# ML estimates (not first-principles results)

We ran ML-r²SCAN on a (102) slab of orthorhombic Zr2AlTa3 [Amm2, #38] and found that its H adsorption energy (r2SCAN) is -1.24 eV.
When NiAl(110) on Nb2O5(100) (B-type pentoxide structure) is calculated with ML-r2SCAN+rVV10 with HSE06 band edges, the n-type SBH is 0.36 eV.
When a nitrogen dopant on an oxygen site in orthorhombic SrCa(CO3)2 [Pmc21, #26] (optimal growth conditions for forming the defect) is calculated with ML-r2SCAN with HSE06 band edges (remark: further charges may be stable), the formation energy (E_F = E_g/2) is 2.00 eV.
We ran an ML model of a dielectric-dependent hybrid + SOC on an Y0.5Bi0.5ScO3/NaNbO3 heterostructure, coherently strained to (001)-oriented BaSn0.25Ti0.75O3 (remark: this method failed a lab check) and found that its electron barrier from Y0.5Bi0.5ScO3 into NaNbO3 is -1.73 eV.
We ran ML-r²SCAN on monoclinic Ce4Ni6Al23 [C2/m, #12] and found that its plasma frequency ω_p is 2.06 eV.
When a neutral oxygen vacancy in orthorhombic LaScO3 (lanthanum scandate) [Ibca, #73] (O-rich regime) is calculated with ML-r²SCAN, the formation energy E_f is 6.59 eV.
When a (10-10) slab of hexagonal NaY2Mg7N7 [P63/mmc, #194] is calculated with ML-r²SCAN, the surface energy per unit area is 1.37 J/m².
We ran ML-r²SCAN on amorphous Al46Te38Y16 oxide (remark: a learned potential made the glass) and found that its formation energy per atom is -2.52 eV atom⁻¹.